In$_{x}$Ga$_{1-x}$As (x = 0.3125)/ZnSe heterojunction on GaAs(001) by ML-HSE06 with spin–orbit coupling (remark: this method failed a lab check) -> conduction band step from In$_{0.3125}$Ga$_{0.6875}$As to ZnSe 0.42 eV
NaTl-type LiGa(110) deposited on cubic Cs2PtCl6(110) by ML-r2SCAN+rVV10 (remark: this method failed a lab check) -> work of separation W$_{sep}$ 0.92 J m⁻²
cubic Ca$_{2}$NF in Fd$\bar{3}$m, La-on-Ca substitution (La$_\text{Ca}$) by ML-r2SCAN with HSE06 band edges (remark: further charges may be stable) -> (+/0) thermodynamic transition level above the valence band edge 2.22 eV
KRb2Yb3B12H48 in Pcca by ML-r²SCAN (remark: without LO-TO splitting) -> ω$_{max}$(Γ) 2769 cm^-1
V2Cu12MoWSe16 in P3m1 by ML-r2SCANh -> ion-clamped dielectric constant 7.07
Al$_{x}$Ga$_{1-x}$Sb (x = 0.25)/AlSb heterojunction on InP(110) by ML-HSE06 with spin–orbit coupling (remark: this method failed a lab check) -> conduction band step from Al$_{0.25}$Ga$_{0.75}$Sb to AlSb -0.08 eV
tetragonal GeSi$_{2}$As$_{4}$(102) slab in I$\bar{4}$2m by ML-r²SCAN -> ionization potential (IP) 5.20 eV
PTeO$_{4}$(OH) bilayer by ML-r2SCAN+rVV10 (remark: this method failed a lab check) -> ideal work of separation 0.359 J m⁻²
SrCuAs(0001) covered by SrS$_{2}$(100), lattice match 3 by ML-r2SCAN+rVV10 (remark: this method failed a lab check) -> work of separation W$_{sep}$ 1.28 J m⁻²
CdSe/GaAs$_{1-x}$Sb$_{x}$ (x = 0.6875) heterojunction on InP(110) by ML-HSE06 with spin–orbit coupling (remark: this method failed a lab check) -> valence band step from GaAs$_{0.3125}$Sb$_{0.6875}$ to CdSe -1.31 eV
glassy Al–Si–La–Y–O (16.5 at.% Al, 8.1 at.% Si, 8.1 at.% La, 5.8 at.% Y and 61.6 at.% O) by an ML model of a learned potential -> specific mass 4.01 g/cm^3
Au$_{3}$In on an InAs(100) substrate by ML-r²SCAN -> specific interface energy γ$_{i}$ 0.43 J m⁻²
amorphous La54Al46 oxide by ML-HSE (remark: a learned potential made the glass) -> estimated gap with tail states 5.08 eV
single-layer ZrNCl contacted by VTe$_{2}$ by ML-r2SCAN+rVV10 -> unrelaxed work of separation W$_{sep}$ 0.24 J m⁻²
triclinic Na$_{8}$InGa$_{7}$Te$_{8}$S$_{8}$ in P1 by ML-evGW0 -> estimated energy gap 3.45 eV
trigonal Hf$_{6}$Ta$_{3}$Sn$_{4}$C$_{6}$ in P$\bar{3}$m1 by ML-r²SCAN -> intraband plasma frequency 4.09 eV
In$_{0.1875}$Ga$_{0.8125}$As$_{0.25}$Sb$_{0.75}$/Al$_{x}$Ga$_{1-x}$P (x = 0.1875) heterojunction on GaP(001) by ML-HSE06 with spin–orbit coupling (remark: this method failed a lab check) -> valence band step from Al$_{0.1875}$Ga$_{0.8125}$P to In$_{0.1875}$Ga$_{0.8125}$As$_{0.25}$Sb$_{0.75}$ 1.78 eV
RuSb on ZnO(10-10) by ML-r²SCAN -> specific interface energy γ$_{i}$ 1.18 J m⁻²
triclinic Ta$_{3}$NiGeBi$_{2}$Mo$_{2}$Pd in P1 by ML-r²SCAN -> heat of formation -0.12 eV atom⁻¹
trigonal KCaGd$_{3}$Y$_{2}$O$_{5}$Cl$_{6}$ in P31m, at 300 K by ML-r2SCAN+U -> monoisotopic lattice thermal conductivity 3.9 W m-1 K-1
CrMn4Co3 in P4/mmm, (113) surface by ML-r²SCAN -> surface energy 2.40 J m⁻²
tetragonal Ac$_{2}$CuO$_{4}$ in I4/mmm by ML-r²SCAN -> bulk modulus B$_{0}$ 135 GPa
orthorhombic Rb$_{15}$MgZn$_{7}$Br$_{31}$ in Amm2 by ML-r2SCAN and r2SCAN+rVV10 -> ion-clamped dielectric constant 2.74
Ag(001) on La2SiO5(100) (X1 oxyorthosilicate structure) by ML-r2SCAN+rVV10 with HSE06 band edges -> Schottky barrier to the conduction band 2.88 eV
monoclinic PdTeO$_{3}$ in C2/m by ML-HSE -> estimated energy gap 1.93 eV
tetragonal YCoZnSi$_{2}$ in I$\bar{4}$m2 by ML-r²SCAN -> shear elastic modulus 81 GPa
In2O3 in Ia-3, V on In's site, in the growth that favours it most by ML-r2SCAN with HSE06 band edges (remark: further charges may be stable) -> defect formation enthalpy with the Fermi energy at midgap -1.43 eV
LiCu3Ga4S8 in P-4, (112) surface by ML-r2SCAN+rVV10 -> ionization potential (IP) 5.40 eV
amorphous Si72Ta28 oxide by ML-r²SCAN (remark: a learned potential made the glass) -> energy of formation per atom -2.92 eV atom⁻¹
orthorhombic CrO(OH) in Pnma, (100) face, from the bulk band edges by ML-r2SCAN+U -> ionization potential (IP) 5.63 eV
largely disordered VZr/amorphous HfSiO$_{4}$ by ML-r²SCAN (remark: a learned potential made the glass; this method failed a lab check) -> metal gate effective work function 3.86 eV
orthorhombic Cs$_{2}$ZnSi$_{2}$Se$_{2}$S$_{4}$(001) slab in Fddd by ML-r2SCAN+rVV10 -> surface energy 0.17 J m⁻²